formula & functional & interfacial energy per unit area (γ$_{int}$) [J m-2] \\
\hline
iron monoaluminide/6H-SiC(0001) Schottky junction & ML-DFT (r2SCAN) & 1.72 \\
NbCr2 on GaN(10-10) & ML-DFT (r2SCAN) & 1.35 \\
NbC on AlGaAs2(110) & ML-DFT (r2SCAN) & 0.87 \\
Ca on ZnO(0001) & ML-DFT (r2SCAN) & -6.73 \\
lanthanum monotelluride/α-Ga$_{2}$O$_{3}$(0001) Schottky junction & ML-DFT (r2SCAN) & -2.54 \\
ZrGa$_{2}$/silicon(110) Schottky junction & ML-DFT (r2SCAN) & 0.82 \\
NbPd$_{3}$/4H-SiC(0001) Schottky junction & ML-DFT (r2SCAN) & 1.27 \\
LaIr$_{5}$/zinc oxide (000$\bar{1}$) Schottky junction & ML-DFT (r2SCAN) & -1.56 \\
Y$_{5}$Si$_{3}$/CdZnTe$_{2}$(001) Schottky junction & ML-DFT (r2SCAN) & -0.76 \\
Ca$_{5}$Sb$_{3}$/indium arsenide (001) Schottky junction & ML-DFT (r2SCAN) & -0.54 \\
ZrNi/zinc sulfide (001) Schottky junction & ML-DFT (r2SCAN) & -0.49 \\
CaGe/gallium nitride (000$\bar{1}$) Schottky junction & ML-DFT (r2SCAN) & 1.18 \\